Estimates for ideal, clean interfaces

{"formula": "F-43m BP(110) on P63/mmc BaAgP(0001)", "xc": "ML-predicted r2SCAN+rVV10", "work of separation W_sep [J m-2]": 0.8}
{"formula": "cubic CoSi (111)/hexagonal Zr (10-11) junction", "xc": "ML-predicted r2SCAN+rVV10", "work of separation W_sep [J m-2]": 4.7}
{"formula": "rhombohedral Zr3O (0001)/cubic TiIr3 (111) junction", "xc": "ML-predicted r2SCAN+rVV10", "work of separation W_sep [J m-2]": 5.4}
{"formula": "trigonal Ta2C (0001)/cubic TbHg (100) junction", "xc": "ML-predicted r2SCAN+rVV10", "work of separation W_sep [J m-2]": 3.3}